AlAs/InxGa1−xAs (x = 0.25) interface, coherently strained to (110)-oriented GaAs / ML-HSE06 + spin-orbit coupling (remark: this method failed a lab check) / conduction band discontinuity ΔE_c (positive if higher in the second layer) -0.28 eV
amorphous Nb73La27 oxide / ML-r²SCAN+rVV10 (remark: a learned potential made the glass) / volumetric mass density 5.00 g/cm^3
(011) thio-LISICON GeLi4S4 surface / ML-r²SCAN+rVV10 / specific surface energy 0.43 J/m2
Cu3Au(111)/In2O3(01−12) (corundum type) interface / ML-r²SCAN+rVV10 with HSE06 band edges / n-SBH 0.06 eV
Si0.59375Ge0.28125Sn0.125/AlxGa1−xSb (x = 0.1875) interface, coherently strained to (110)-oriented Si / ML-HSE06 + spin-orbit coupling (remark: this method failed a lab check) / valence band discontinuity ΔE_v (positive if higher in the first layer) -0.69 eV
monolayer WSSe (Se side down)/Rh(100) / ML-r²SCAN+rVV10 / unrelaxed W_sep 1.38 J/m2
amorphous Al68Mg16S16 oxide / an ML model of a learned potential / volumetric mass density 2.85 g/cm^3
F48FeGa7Ti8 [Pmmm, No. 47] / ML-r²SCAN+U / estimated E_g 0.92 eV